Estimated by a model fitted to DFT

* h-BN, C–Ta complex (C<sub>B</sub>–Ta<sub>B</sub>): ML-predicted HSE E<sub>b</sub> (neutral pair from neutral constituents, isolated defects minus complex) 0.92 eV
* polar orthorhombic HfO<sub>2</sub> in Pca2<sub>1</sub>, #29, Li–Ta complex (Li<sub>Hf</sub>–Ta<sub>Hf</sub>): ML-estimated HSE E<sub>b</sub> ((Li<sub>Hf</sub>-Ta<sub>Hf</sub>) (q = +1) from Li<sub>Hf</sub> (q = 0) + Ta<sub>Hf</sub> (q = +1), isolated defects minus complex) 0.37 eV
* InGaZnO<sub>4</sub> in P2/m, #10, Ti–vacancy complex (Ti<sub>Zn</sub>–V<sub>O</sub>), chemically ordered alloy: ML-estimated HSE E<sub>b</sub> ((Ti<sub>Zn</sub>-V<sub>O</sub>) (q = +4) from Ti<sub>Zn</sub> (q = +2) + V<sub>O</sub> (q = +2), isolated defects minus complex) -1.21 eV
* rutile SnO<sub>2</sub>, F–P complex (F<sub>O</sub>–P<sub>O</sub>): surrogate HSE E<sub>b</sub> ((F<sub>O</sub>-P<sub>O</sub>) (q = 0) from F<sub>O</sub> (q = +1) + P<sub>O</sub> (q = -1), isolated defects minus complex) 0.85 eV
* rutile (TiO<sub>2</sub>), Cu–Sr complex (Cu<sub>Ti</sub>–Sr<sub>Ti</sub>): estimated HSE E<sub>b</sub> (neutral pair from neutral constituents, isolated defects minus complex) 0.85 eV
* AlAs, Ge–F complex (Ge<sub>Al</sub>–F<sub>i</sub>): ML-predicted HSE E<sub>b</sub> ((Ge<sub>Al</sub>-F<sub>i</sub>) (q = +2) from Ge<sub>Al</sub> (q = +1) + F<sub>i</sub> (q = +1), isolated defects minus complex) -0.4 eV
* GaN, Ga–Na complex (Ga<sub>i</sub>–Na<sub>i</sub>): ML-estimated HSE E<sub>b</sub> ((Ga<sub>i</sub>-Na<sub>i</sub>) (q = 0) from Ga<sub>i</sub> (q = +1) + Na<sub>i</sub> (q = +1) + 2 e⁻, isolated defects minus complex) 0.32 eV
* zinc-blende SiC, Cl–Mg complex (Cl<sub>Si</sub>–Mg<sub>Si</sub>): ML-HSE E<sub>b</sub> ((Cl<sub>Si</sub>-Mg<sub>Si</sub>) (q = -1) from Cl<sub>Si</sub> (q = +1) + Mg<sub>Si</sub> (q = -2), isolated defects minus complex) 1.64 eV